Machine-learning estimates, not calculations

## I4/mmm TiAl3(112) on P-3m1 Sb2Te(0001)
surrogate r2SCAN+rVV10 results
work of separation: 1.11 J/m2

## cubic ThN(100) on top of columbite CaNb2O6(010)
surrogate r2SCAN+rVV10 results
remark: this method failed a lab check: work of separation
work of separation: 2.18 J/m2

## hexagonal Cr2AlC(10-10) on top of tetragonal AlInAs2(100) [zincblende (110)]
surrogate r2SCAN+rVV10 results
remark: this method failed a lab check: work of separation
work of separation: 1.17 J/m2

## orthorhombic LaRh(010) on top of orthorhombic Ir3Si4(100)
surrogate r2SCAN+rVV10 results
work of separation: 2.84 J/m2

## fcc Cu(111) on top of orthorhombic MoP2(021)
surrogate r2SCAN+rVV10 results
work of separation: 2.75 J/m2

## orthorhombic SrNbO3(010) on top of cubic LaMg2(100)
surrogate r2SCAN+rVV10 results
work of separation: 1.88 J/m2

## tetragonal AgGaSe2(101) on top of zinc-blende ZnTe(100)
surrogate r2SCAN+rVV10 results
work of separation: 0.61 J/m2

## C15 ZrW2(111) on top of cubic TiIr3(110)
surrogate r2SCAN+rVV10 results
work of separation: 5.96 J/m2

## Al(001) on top of N-terminated tungsten carbide-structured TaN(0001)
surrogate r2SCAN+rVV10 results
remark: this method has passed no lab check, and failed one on pairs that react
work of separation: 4.77 J/m2

## Al(001) on top of Co-terminated CoSi(111)
surrogate r2SCAN+rVV10 results
remark: this method has passed no lab check, and failed one on pairs that react
work of separation: 2.71 J/m2

## bcc Na(110) on top of cubic FeRh(111)
surrogate r2SCAN+rVV10 results
work of separation: 1.6 J/m2

## fcc Ag(100) on top of cubic AlP(110)
surrogate r2SCAN+rVV10 results
remark: this method failed a lab check: work of separation
work of separation: 1.21 J/m2